Estimates, from a fitted model

compound | ML-estimated highest phonon frequency [THz]
Na$_{0.9}$Cs$_{0.1}$CaSb = 6.74
KCuBr$_{3}$ = 6.76
Ti5B6 = 24.2
Cs$_{2}$LiMn(CSb)$_{6}$ = 36.7
TiSiGeO$_{6}$ = 31.8
CdY$_{2}$Te$_{4}$ = 5.57
Cs$_{2}$RhAl$_{2}$ = 11.5
Ca$_{2}$As$_{1.3}$P$_{0.7}$O$_{7}$ = 32.3
Rb$_{4}$Zn$_{5}$Cl$_{9}$ = 8.89
Gd$_{2}$Sn$_{2}$CoTe$_{7}$S = 7.76
NiAgSe$_{2}$O$_{8}$ = 27.4
CaGa$_{2}$H$_{8}$ = 59.6
Ca$_{0.83}$Eu$_{0.17}$B$_{6}$ = 38.8
K2Sc3F11 = 15.7
TiW$_{1.4}$S$_{0.6}$O$_{8}$ = 35.9
RbGaCr$_{2}$O$_{8}$ = 29.3
Cs$_{2}$SnCdTe$_{4}$ = 5.86
Li$_{2}$Mn$_{3}$AlO$_{8}$ = 20.5
AgH = 31.5
KMgGeO$_{3}$F = 26.3
Nd$_{0.5}$La$_{0.5}$CoO$_{2.982}$ = 20.5
RbNb(SiO$_{3}$)$_{3}$ = 34.7
TaSe4AlO = 21.0
CsTi$_{2}$GeH$_{3}$O$_{8}$ = 63.0
Er$_{2}$SiS$_{5}$ = 16.5
Mg0.8Cr2.2O4 = 20.2
MoPtSO$_{6}$ = 33.4
Rb$_{2}$SeBr$_{6}$ = 6.68
Sr$_{2}$GaCoO$_{5}$ = 22.1
Y0.99Gd0.01F1.92 = 13.1
HfCu3 = 6.38
Ho$_{2}$S$_{4}$O$_{11}$ = 34.7